Machine-learning estimates, not calculations

Task: estimate the surrogate r²SCAN+rVV10 result for LaSe (100)/CaGa2As2 (11-20) (remark: this method failed a lab check: work of separation).
Answer: work of separation 1.2 J/m²

Q: What does surrogate r²SCAN+rVV10 give for AlB2-type YSi2 (11-20)/MgO (100) (remark: this method failed a lab check: work of separation)?
A: The work of separation is 0.5 J/m².

Q: What does surrogate r²SCAN+rVV10 give for I4/mcm W5Si3(101) on C2/c Ta2O5(100) (remark: this method failed a lab check: work of separation)?
A: The work of separation is 1.9 J/m².

Task: estimate the surrogate r²SCAN+rVV10 result for V3Sn (111)/Ge4As2Te7 (0001) (remark: this method failed a lab check: work of separation).
Answer: work of separation 2.5 J/m²

Q: What does surrogate r²SCAN+rVV10 give for WSe2 (0001)/rhombohedral CuAlO2 (01-12)?
A: The work of separation is 0.4 J/m².

Q: What does surrogate r²SCAN+rVV10 give for Ca(111) on C(0001) (graphite structure) (remark: this method failed its lab check)?
A: The work of separation is 0.7 J/m².

Q: What does surrogate r²SCAN+rVV10 give for RbCaF3 (110)/Zn2SnO4 (100) [spinel (110)]?
A: The work of separation is 1.4 J/m².

Q: What does surrogate r²SCAN+rVV10 give for IrAs3 (110)/orthorhombic SrZrO3 (001)?
A: The work of separation is 1.2 J/m².

Task: estimate the surrogate r²SCAN+rVV10 result for I-42d CuAlTe2(110) on Fd-3m Si(111).
Answer: work of separation 1.6 J/m²

Q: What does surrogate r²SCAN+rVV10 give for IrGe (001)/V3S (110)?
A: The work of separation is 3.1 J/m².

Task: estimate the surrogate r²SCAN+rVV10 result for TmTl (111)/c-BN (111)A (remark: this method failed a lab check: work of separation).
Answer: work of separation 3.1 J/m²

Task: estimate the surrogate r²SCAN+rVV10 result for Pd7Se2 (001)/GeSe (001) (remark: this method failed a lab check: work of separation).
Answer: work of separation 1.4 J/m²

Q: What does surrogate r²SCAN+rVV10 give for I4/mmm TiAl3(001) on C2/c Cu6Sn5(001)?
A: The work of separation is 2.7 J/m².

Q: What does surrogate r²SCAN+rVV10 give for Zr5Al3C (10-10)/HfIr3 (100)?
A: The work of separation is 5.9 J/m².

Task: estimate the surrogate r²SCAN+rVV10 result for HfW2 (110)/Hf3AlN (010).
Answer: work of separation 4.5 J/m²

Task: estimate the surrogate r²SCAN+rVV10 result for ZrGe2 (010)/ThIr5 (0001).
Answer: work of separation 4.6 J/m²

Task: estimate the surrogate r²SCAN+rVV10 result for P63/mmc TaS2(0001) on I4/mcm Co2B(110).
Answer: work of separation 2.2 J/m²

Task: estimate the surrogate r²SCAN+rVV10 result for Mo2N (001)/Ca3PN (100) (remark: this method failed a lab check: work of separation).
Answer: work of separation 1.5 J/m²

Q: What does surrogate r²SCAN+rVV10 give for Ta2C (01-11)/Ti (10-11)?
A: The work of separation is 4.5 J/m².

Q: What does surrogate r²SCAN+rVV10 give for P6422 TaSi2(10-11) on P-3m1 La2O2Se(0001) (remark: this method failed a lab check: work of separation)?
A: The work of separation is 1.3 J/m².

Q: What does surrogate r²SCAN+rVV10 give for Ti3Se4 (11-20)/Ta2C (01-11)?
A: The work of separation is 1.6 J/m².

Task: estimate the surrogate r²SCAN+rVV10 result for P63/mmc Ho(0001) on Pm-3m VIr3(111).
Answer: work of separation 4.3 J/m²

Task: estimate the surrogate r²SCAN+rVV10 result for ZrAl3 (001)/Ru (10-11).
Answer: work of separation 5 J/m²

Task: estimate the surrogate r²SCAN+rVV10 result for InGaP2 (001) [zincblende (100)]/ZnGa2O4 (100).
Answer: work of separation 1.9 J/m²